# Predictions of a model fitted to DFT for known or invented materials (not first-principles results)

[ML-DFT (r2SCAN)] C23H28NO3P in P1, triclinic: r2SCAN band gap without spin-orbit coupling = 3.81 eV